ML-r2SCAN predicts that Ga2Ni3V in No. 123 has a smallest principal value of unscreened ħω_p of 3.7 eV. ML-r2SCAN predicts that Ti3Y4B2As5N in No. 156 has a smallest principal value of unscreened ħω_p of 1.3 eV. ML-r2SCAN predicts that Cr3ZrB2 in No. 191 has a smallest principal value of unscreened ħω_p of 3.0 eV. ML-r2SCAN+rVV10 predicts that La2BC in C2/m has a smallest principal value of unscreened ħω_p of 2.2 eV. ML-r2SCAN predicts that Sr2Rh4GaAl3 in P-4m2 has a smallest principal value of unscreened ħω_p of 2.8 eV. ML-r2SCAN gives Sn2Zn8Zr15Tm3Ge in No. 156 a smallest principal value of unscreened ħω_p of 1.2 eV. ML-r2SCAN gives Sr2Ca9Be8Zn2Ga2 in I4/mmm a smallest principal value of unscreened ħω_p of 1.7 eV. ML-r2SCAN gives Au2Ni4Ca in No. 65 a smallest principal value of unscreened ħω_p of 3.9 eV. ML-r2SCAN+rVV10 gives BiFe in No. 12 a smallest principal value of unscreened ħω_p of 3.1 eV. ML-r2SCAN predicts that ZrZn4Al in P6/mmm has a smallest principal value of unscreened ħω_p of 4.9 eV. ML-r2SCAN gives Al5Au3Yb2 in No. 36 a smallest principal value of unscreened ħω_p of 1.8 eV. ML-r2SCAN predicts that In2Cu4Ag6Au in Cccm has a smallest principal value of unscreened ħω_p of 6.4 eV. ML-r2SCAN predicts that Nb9HfCu4O18 in No. 123 has a smallest principal value of unscreened ħω_p of 0.5 eV. ML-r2SCAN predicts that Ta3Sc2DyN6 in No. 193 has a smallest principal value of unscreened ħω_p of 1.2 eV. ML-r2SCAN predicts that Ir12Ni16Ga3In in No. 25 has a smallest principal value of unscreened ħω_p of 2.4 eV. ML-r2SCAN gives SnAlCr6 in No. 200 a smallest principal value of unscreened ħω_p of 1.7 eV.